Estimated by a model fitted to DFT

corundum Al2O3, interstitial Ru (Ru_{i}) diffusion, 3+ charge state
functional: ML-estimated HSE06
migration barrier: 4.09 eV

rutile GeO2, Al atom occupying a Ge lattice site complexed with a B atom occupying a Ge lattice site (Al_{Ge}–B_{Ge})
functional: surrogate HSE06
binding energy (positive if they attract) (between neutral defects): 0.99 eV

wurtzite AlN in P63mc, W on Al's site next to a vacancy of Al
functional: ML-HSE06
remark: shallow levels aren't counted
transition level above valence band (+3/+2): 0.16 eV

2H-WSe2 in P63/mmc, Se on W's site next to interstitial Na
functional: ML-predicted HSE06
binding energy (positive if they attract) (between neutral defects): 1 eV

o-HfO2 in No. 29, Br atom occupying an O lattice site complexed with a N atom occupying an O lattice site (Br_{O}–N_{O})
functional: surrogate HSE06
binding energy (positive if they attract) (Br_O(+1) + N_O(+5) → Br_O–N_O(+6)): -0.11 eV

quartz (SiO2) in No. 154, P atom occupying an O lattice site complexed with the C interstitial (P_{O}–C_{i})
functional: surrogate HSE06
remark: shallow levels aren't counted
transition level above valence band (+1/0): 4.22 eV

4H-SiC, V_{Si}-mediated Co_{Si} diffusion, 3+ charge state
functional: surrogate HSE06
migration barrier: 5.35 eV

gallium antimonide GaSb, interstitial Co (Co_{i}) diffusion, 1+ charge state
functional: ML-r²SCAN
migration barrier: 0.43 eV

HfZrO4 in Pc, Ag on Hf's site next to interstitial N, an ordered alloy
functional: estimated HSE06
binding energy (positive if they attract) (Fermi level at the conduction band's bottom): -0.11 eV

Si, substitutional N dopant complexed with the Fe interstitial (N_{Si}–Fe_{i})
functional: estimated HSE06
binding energy (positive if they attract) (N_Si(0) + Fe_i(0) → N_Si–Fe_i(0)): 1.31 eV

Ti in P63/mmc, Mn migration by the vacancy mechanism, hcp, on Ti's site, paired with a vacancy of Ti
functional: ML-estimated r²SCAN
migration barrier: 0.73 eV

C-type Y2O3, F atom occupying an O lattice site complexed with a W atom occupying an Y lattice site (F_{O}–W_{Y})
functional: estimated HSE06
remark: shallow levels aren't counted
transition level above valence band (+2/+1): 4.11 eV

diamond (C), substitutional Al dopant complexed with the Cl interstitial (Al_{C}–Cl_{i})
functional: estimated HSE06
binding energy (positive if they attract) (Al_C(0) + Cl_i(+1) → Al_C–Cl_i(+1)): 1.77 eV

tetragonal ZrO2, V_{Zr}-mediated Ta_{Zr} diffusion, 3- charge state
functional: ML-predicted HSE06
migration barrier: 3.36 eV

zircon-type HfSiO4, P atom occupying a Si lattice site complexed with a Re atom occupying a Si lattice site (P_{Si}–Re_{Si})
functional: ML-estimated HSE06
binding energy (positive if they attract) (Fermi level at the conduction band's bottom): -1.79 eV

β-Ga2O3, La atom occupying a Ga lattice site complexed with a Mg atom occupying a Ga lattice site (La_{Ga}–Mg_{Ga})
functional: ML-estimated HSE06
binding energy (positive if they attract) (Fermi level at mid-gap): 0.07 eV